Properties predicted by machine learning:

When BiLa2Pd4Sb3 (P-4m2) is calculated with ML-r²SCAN, the imaginary part of the interband dielectric function at 0.5 eV is 65.
When Hf5N4 (R-3m) is calculated with ML-r²SCAN+rVV10, the D(EF) is 0.402 per eV per atom.
We ran ML-r²SCAN+rVV10 on InSe4SnZn (Imma) and found that its r.m.s. Fermi speed is 4.85 ×10⁵ m/s.
We ran ML-r²SCAN+rVV10 on GeSb2Te4(0001) (R-3m) with a Si3Ge(110) (P-4m2) [diamond structure (100)] overlayer and found that its interfacial dipole energy is 0.18 eV.
We ran ML-r²SCAN on CrGaSc2 (P4/mmm) and found that its formation enthalpy with spin-orbit coupling is -0.30 eV/atom.
When As2O9Zr2 (Cmce) (at 300 K) is calculated with ML-r²SCAN, the heat-carrier mean free path (median) is 11.4 nm.
When Er2GaHfIr5S13 (P-1) is calculated with ML-r²SCAN, the elastic constant C11 is 171 GPa.
When Au2Ga7Y3 (Cmmm) is calculated with ML-r²SCAN, the ε′(633 nm) is -4.7.
When OSeSr2 (P4/nmm) is calculated with ML-r²SCAN+rVV10 and r²SCAN, the Frohlich constant for electrons is 2.18.
We ran ML-r²SCAN+rVV10 shifted to the HSE06 gap on Ag2Bi2K3Rb (Pm) and found that its estimated energy difference ΔE (absorption onset minus band gap) is 0.413 eV.
When MgPd4Pt4 (I4/mmm) is calculated with ML-r²SCAN, the r.m.s. Fermi speed is 4.11 ×10⁵ m/s.
We ran ML-r²SCAN on BeO9Sb2Sr3 (P-3m1) and found that its electron effective mass in the ab plane is 0.30 m_0.
We ran ML-r²SCAN on AlBaCuTe3 (P21/m) and found that its pressure coefficient of the band gap dE_g/dP is -3 meV/GPa.
We ran ML-HSE06 + spin-orbit coupling on ZnSe0.6875Te0.3125/In0.6875Al0.3125As0.5625P0.4375 on InP(001) and found that its estimated Eg(In0.6875Al0.3125As0.5625P0.4375) is 1.43 eV.
When BaMnS3Sr (Cmcm) is calculated with ML-r²SCAN+rVV10, the elastic constant C11 is 93 GPa.
When Al2CuMn (P4/mmm) is calculated with ML-r²SCAN, the imaginary part of the interband dielectric function at 3 eV is 14.5.